{"formula": "P6_3mc AlN (0001)A with a Pm-3m CuAu3 (100) overlayer", "xc": "ML-r²SCAN+rVV10 with HSE06 band edges", "remark": "this method failed a lab check", "n-type Schottky barrier height [eV]": 3.1}
{"formula": "Fm-3m Ni(100) on Fm-3m MgO(100)", "xc": "ML-r²SCAN+rVV10 with HSE06 band edges", "remark": "this method failed a lab check", "n-type Schottky barrier height [eV]": 3.2}
{"formula": "R-3m Bi2Se3 (0001) with a Fd-3m MgCu2 (100) overlayer", "xc": "ML-r²SCAN+rVV10 with HSE06 band edges", "remark": "this method failed a lab check", "n-type Schottky barrier height [eV]": -0.7}
{"formula": "P-3m1 Ba5Ta4O15 (0001) with a P6_3/mmc Sr (0001) overlayer", "xc": "ML-r²SCAN+rVV10 with HSE06 band edges", "remark": "this method failed a lab check", "n-type Schottky barrier height [eV]": 0.5}
{"formula": "P-6m2 MoC(10-11) on Fd-3m ZnAl2O4(110), fit 2", "xc": "ML-r²SCAN+rVV10 with HSE06 band edges", "remark": "this method failed a lab check", "n-type Schottky barrier height [eV]": 2.4}
{"formula": "P4_2/mnm MgF2 (110) with a C2/m Ni3Sn4 (100) overlayer", "xc": "ML-r²SCAN+rVV10 with HSE06 band edges", "remark": "this method failed a lab check", "n-type Schottky barrier height [eV]": 2.5}
{"formula": "Fm-3m K2PtCl6 (100) with a P4/mmm TiAlN2 (001) [rock salt (100)] overlayer", "xc": "ML-r²SCAN+rVV10 with HSE06 band edges", "remark": "this method failed a lab check", "n-type Schottky barrier height [eV]": 0.8}
{"formula": "C2/m Sc2Si2O7 (010) with an Immm V3B4 (110) overlayer", "xc": "ML-r²SCAN+rVV10 with HSE06 band edges", "remark": "this method failed a lab check", "n-type Schottky barrier height [eV]": 2.2}